Machine-learning estimates, not calculations

Task: estimate the estimated HSE06 result for Cl on O's site next to interstitial Cr in monoclinic ZrO2 (space group P21/c).
Answer: binding energy (positive if they attract) (Fermi level at mid-gap) -0.16 eV

Q: What does ML-HSE06 give for a rhenium–strontium defect pair (Re_Si–Sr_Si) in beta-Si3N4 (space group #176)?
A: The binding energy (positive if they attract) (Re_Si(+1) + Sr_Si(-1) → Re_Si–Sr_Si(0)) is 1.61 eV.

Q: What does ML-HSE06 give for a magnesium–sulfur defect pair (Mg_Si–S_O) in orthorhombic Si2N2O (space group #36)?
A: The binding energy (positive if they attract) (between neutral defects) is 2.62 eV.

Q: What does estimated HSE06 give for a hafnium–niobium defect pair (Hf_Ga–Nb_Ga) in monoclinic Ga2O3?
A: The binding energy (positive if they attract) (Fermi level at the host's own trapped hole's level) is -0.61 eV.

Task: estimate the estimated HSE06 result for an indium–tantalum defect pair (In_Cd–Ta_Cd) in sphalerite-type CdTe.
Answer: binding energy (positive if they attract) (In_Cd(+1) + Ta_Cd(+1) → In_Cd–Ta_Cd(+2)) -0.19 eV

Task: estimate the ML-predicted HSE06 result for a cobalt–hydrogen defect pair (Co_i–H_i) in 2H-WS2 (space group #194).
Answer: binding energy (positive if they attract) (Fermi level at mid-gap) 0.51 eV

Q: What does estimated HSE06 give for a calcium–niobium defect pair (Ca_Ga–Nb_Ga) in CuAu-I ordered In0.5Ga0.5As (alloy with ordered site occupancy)?
A: The binding energy (positive if they attract) (Fermi level at mid-gap) is 0.57 eV.

Task: estimate the ML-estimated HSE06 result for a beryllium–iron defect pair (Be_i–Fe_i) in cubic C (space group #227).
Answer: binding energy (positive if they attract) (Be_i(0) + Fe_i(0) → Be_i–Fe_i(0)) 1.6 eV

Task: estimate the estimated HSE06 result for a vacancy–manganese defect pair (v_O–Mn_i) in bixbyite Sc2O3.
Answer: binding energy (positive if they attract) (v_O(+1) + Mn_i(+1) → v_O–Mn_i(+2)) 0.64 eV

Task: estimate the surrogate HSE06 result for a strontium–beryllium defect pair (Sr_Sn–Be_i) in tetragonal rutile SnO2.
Answer: binding energy (positive if they attract) (Sr_Sn(-1) + Be_i(+2) → Sr_Sn–Be_i(+1)) 1.66 eV

Q: What does ML-HSE06 give for a silver–copper defect pair (Ag_Si–Cu_i) in tetragonal HfSiO4 (space group #141)?
A: The binding energy (positive if they attract) (Fermi level at mid-gap) is 1.88 eV.

Task: estimate the ML-estimated HSE06 result for an iodine–oxygen defect pair (I_O–O_i) in m-HfO2.
Answer: binding energy (positive if they attract) (between neutral defects) 3.54 eV

Task: estimate the estimated HSE06 result for a carbon–calcium defect pair (C_Ti–Ca_Ti) in rutile TiO2 (space group #136).
Answer: binding energy (positive if they attract) (between neutral defects) 1.12 eV

Task: estimate the estimated HSE06 result for a silver–magnesium defect pair (Ag_Zn–Mg_Zn) in monoclinic ZnGaInO4 (space group #10) (alloy with ordered site occupancy).
Answer: binding energy (positive if they attract) (between neutral defects) 0.06 eV

Task: estimate the ML-HSE06 result for a magnesium–zirconium defect pair (Mg_Ge–Zr_Ge) in tetragonal GeO2.
Answer: binding energy (positive if they attract) (Mg_Ge(0) + Zr_Ge(0) → Mg_Ge–Zr_Ge(0)) 0.38 eV

Q: What does ML-estimated HSE06 give for Be on In's site next to Be on In's site in bixbyite In2O3 (space group Ia-3)?
A: The binding energy (positive if they attract) (Be_In(-1) + Be_In(0) → Be_In–Be_In(-1)) is 0.4 eV.

Task: estimate the ML-HSE06 result for a phosphorus–selenium defect pair (P_C–Se_Si) in 4H-SiC.
Answer: binding energy (positive if they attract) (between neutral defects) 0.9 eV

Q: What does estimated HSE06 give for an aluminum divacancy (v_Al–v_Al) in wurtzite AlN?
A: The binding energy (positive if they attract) (between neutral defects) is 0.84 eV.

Q: What does estimated HSE06 give for a nickel–oxygen defect pair (Ni_i–O_i) in zinc-blende Si0.5Ge0.5 (space group #216) (alloy with ordered site occupancy)?
A: The binding energy (positive if they attract) (Ni_i(0) + O_i(0) → Ni_i–O_i(0)) is 0.37 eV.

Task: estimate the ML-predicted HSE06 result for an antimony–hydrogen defect pair (Sb_In–H_i) in ZB InP.
Answer: binding energy (positive if they attract) (between neutral defects) 0.86 eV

Q: What does ML-predicted HSE06 give for a hydrogen–lithium defect pair (H_i–Li_i) in c-Si?
A: The binding energy (positive if they attract) (H_i(-1) + Li_i(+1) → H_i–Li_i(0)) is 1.09 eV.

Q: What does ML-HSE06 give for an antimony–chromium defect pair (Sb_Ga–Cr_i) in wurtzite GaN?
A: The binding energy (positive if they attract) (Sb_Ga(+2) + Cr_i(+2) → Sb_Ga–Cr_i(+4)) is -1.78 eV.

Task: estimate the estimated HSE06 result for Mo on Zn's site next to Nb on Zn's site in wurtzite ZnO (space group P63mc).
Answer: binding energy (positive if they attract) (Mo_Zn(+2) + Nb_Zn(+3) → Mo_Zn–Nb_Zn(+5)) -2.23 eV

Task: estimate the ML-estimated HSE06 result for a titanium–lithium defect pair (Ti_Sn–Li_i) in tetragonal SnO.
Answer: binding energy (positive if they attract) (between neutral defects) 0.04 eV